Machine-learning estimates, not calculations

According to ML-hybrid DFT (HSE06), a vacancy of O next to interstitial Li in monoclinic HfO2 [P21/c] has a binding energy (positive if they attract) (Fermi level at the conduction band's bottom) of 1.19 eV.